According to ML-r2SCAN+U, CrP2O6 in P-31m, trigonal (remark: without LO-TO splitting) has a highest optical phonon frequency at Γ of 1082 cm⁻¹.

At the ML-DFT-r2SCAN level, Pt2La2O7 in Fd-3m, cubic (remark: without LO-TO splitting) shows a highest optical phonon frequency at Γ of 629 cm⁻¹.

At the ML-DFT-r2SCAN level, InBi2O4F in C2/m, monoclinic (remark: without LO-TO splitting) shows a highest optical phonon frequency at Γ of 580 cm⁻¹.

According to ML-DFT-r2SCAN, CoMgSb in P-62m, hexagonal (remark: without LO-TO splitting) has a highest optical phonon frequency at Γ of 273 cm⁻¹.